Surrogate-model predictions

ML-r2SCAN meta-GGA gives the (0 1 0) surface plane of Sr2YTaO6 (strontium yttrium tantalate) (P21/c) (from the bulk band edges) an ionisation energy of 6.45 eV.
ML-r2SCAN+rVV10 gives a film of Sn(100) on LaGaO3(100) (remark: this method failed a lab check) an ideal work of separation of 0.83 J m-2.
ML-r2SCAN meta-GGA predicts that BeMgSn2As4 (P21/c) (at 300 K) has a monoisotopic lattice thermal conductivity of 11.9 W m-1 K-1.
ML-r2SCAN+rVV10 predicts that a-Se43Ge30Te27 (remark: a learned potential made the glass) has an elastic modulus of 17.8 GPa.
ML-GGA-PBEsol gives Rh17Ge22 (I-42d) an electrical resistivity at 300 K of 97 micro-ohm cm.
ML-r2SCAN meta-GGA gives a-Ta2O5-ZnO-WO3-Al2O3 (molar ratio 57.3:24.2:14.5:4) (remark: a learned potential made the glass) a static relative permittivity ε_r of 16.8.
ML-HSE06 hybrid DFT predicts that amorphous As88Ti12 oxynitride with 26% N (remark: a learned potential made the glass) has an estimated electronic gap counting tail states of 2.98 eV.
ML-r2SCAN with HSE06 band edges gives TiC/Ga2AsP(110) (remark: this method failed a lab check) an electron Schottky barrier of 0.83 eV.